According to ML-r²SCAN+U, BeSiO3 (P212121) has an electron effective mass of 0.51 electron masses.